## tungsten gallium silicon zinc oxide glass (W₀.₃₇Ga₀.₂₈Si₀.₂₆Zn₀.₀₉O₂.₁₄)
ML-DFT-r2SCAN results
remark: a learned potential made the glass
ε(0): 7.4

## P-H-N glass (16 at.% H and 16 at.% N, balance P, ρ = 2.139 g/cm³)
ML-DFT-r2SCAN results
remark: a learned potential made the glass
ε(0): 12

## amorphous Sb55Sn27Ga18 oxide
ML-DFT-r2SCAN results
remark: a learned potential made the glass
ε(0): 14

## Ta-Si-O glass (cation ratio Ta:Si = 96:4)
ML-DFT-r2SCAN results
remark: a learned potential made the glass
ε(0): 18

## zirconium silicon gallium hafnium oxide glass (Zr₀.₄₂Si₀.₂₂Ga₀.₂Hf₀.₁₆O₁.₉)
ML-DFT-r2SCAN results
remark: a learned potential made the glass
ε(0): 15

## Se-Ge-Si-Sb glass (16 at.% Ge, 13 at.% Si and 6 at.% Sb, balance Se)
ML-DFT-r2SCAN results
remark: a learned potential made the glass
ε(0): 9

## As-Ga-Se glass (33 at.% Ga and 29 at.% Se, balance As)
ML-DFT-r2SCAN results
remark: a learned potential made the glass
ε(0): 14

## silicon yttrium oxide glass (Si₀.₆₉Y₀.₃₁O₁.₈₄₅)
ML-DFT-r2SCAN results
remark: a learned potential made the glass
ε(0): 8

## indium tin silicon oxide glass (In₀.₅₂Sn₀.₃₂Si₀.₁₆O₁.₇₄)
ML-DFT-r2SCAN results
remark: a learned potential made the glass
ε(0): 14

## Si₃₁.₉₉B₆.₇₁Zr₀.₇₉O₃₀.₂₅N₃₀.₂₅ glass
ML-DFT-r2SCAN results
remark: a learned potential made the glass
ε(0): 6.0

## amorphous Si73B14Al8Ti5 oxide
ML-DFT-r2SCAN results
remark: a learned potential made the glass
ε(0): 4.1

## amorphous Si36Te46Se18
ML-DFT-r2SCAN results
remark: a learned potential made the glass
ε(0): 9

## Si₀.₉₀₂N₀.₀₉₈:H glass (39 at.% H, ρ = 2.211 g/cm³)
ML-DFT-r2SCAN results
remark: a learned potential made the glass
ε(0): 12

## amorphous Bi51Cr30Sn19 oxide
ML-DFT-r2SCAN results
remark: a learned potential made the glass
ε(0): 21

## amorphous Si17Se83
ML-DFT-r2SCAN results
remark: a learned potential made the glass
ε(0): 6.7

## Ge-Sb-S-Te glass (29 at.% Sb, 22 at.% S and 18 at.% Te, balance Ge)
ML-DFT-r2SCAN results
remark: a learned potential made the glass
ε(0): 29

## Si-Ta-O glass (cation ratio Si:Ta = 77:23)
ML-DFT-r2SCAN results
remark: a learned potential made the glass
ε(0): 5.7

## zirconium yttrium hafnium niobium oxide glass (Zr₀.₅₃Y₀.₃₃Hf₀.₀₇Nb₀.₀₇O₁.₈₇)
ML-DFT-r2SCAN results
remark: a learned potential made the glass
ε(0): 22

## amorphous Si65Te22Al13 oxynitride with 80% N
ML-DFT-r2SCAN results
remark: a learned potential made the glass
ε(0): 11

## amorphous Ta55Ba19Al17Y9 oxide
ML-DFT-r2SCAN results
remark: a learned potential made the glass
ε(0): 15

## amorphous Ti82Te18 oxide
ML-DFT-r2SCAN results
remark: a learned potential made the glass
ε(0): 29

## Zr₃₂.₅Mg₄O₅₂.₇N₁₀.₈ glass
ML-DFT-r2SCAN results
remark: a learned potential made the glass
ε(0): 25

## (Ti₀.₈₆Si₀.₁₄)O₂ glass
ML-DFT-r2SCAN results
remark: a learned potential made the glass
ε(0): 24

## aluminum titanium zirconium oxide glass (Al₀.₆Ti₀.₃Zr₀.₁O₁.₇)
ML-DFT-r2SCAN results
remark: a learned potential made the glass
ε(0): 15